Estimates, from a fitted model

Columns: ML-estimated highest phonon frequency [cm^-1]; ML-estimated formation enthalpy [eV atom⁻¹]; ML-estimated thermal conductivity [W/(m K)]; ML-estimated temperature of fusion [K]; ML-estimated bulk modulus [GPa]
Ga1.97Sn0.03O3 772 -2.25 10.8 1961 180
LiTl2InF6 500 -2.45 0.93 872 43
CrAgAs2S6 (P2/c) 450 -0.34 1.16 919 30
SrSc2Ga2 228 -0.53 8.4 1408 51
Sr2Fe0.97Te0.8811Se0.0089O6 764 -2.37 3.71 1815 160
CsGe8 260 -0.07 7.2 844 49
CrCu0.2Ni0.8O2 645 -1.76 4.81 1880 170
Zn0.4Mn2.6O4 671 -2.02 4.27 1753 180
Bi0.999V0.99Te0.01O4 910 -1.94 2.02 1214 90
Ti14Zr6H14N2 1365 -0.57 19.4 1505 120
Sr9Al4C3N14 1720 -1.06 2.26 1563 78
Bi1.8Sc0.2Se3 198 -0.45 0.75 1054 44
Rb1.48Mg0.63Ti7.37O16 (I4/m) 905 -3.20 2.27 1741 130
Cs2RbFeReCl10 363 -1.55 0.67 717 14
As0.19Sb1.81O3 774 -1.45 1.45 881 33
Mn3Si2Se6 524 -0.71 3.07 1241 36
Zn3P6OsO20 1246 -2.22 3.45 1146 67
ErHSeO5 1789 -1.96 1.86 1065 78
SrAs2H4O4 2103 -1.30 1.44 684 28
S6SnSr2W 414 -1.30 0.87 1294 38
Ca0.03Cd0.97Cr2O4 663 -2.15 7.2 2204 200
Pr4P2S3 (C2/c) 320 -2.13 1.78 1992 69
Sr(PF6)2 (strontium hexafluorophosphate) 923 -3.12 1.35 421 19
RbMn2N2 673 -0.41 4.45 1294 56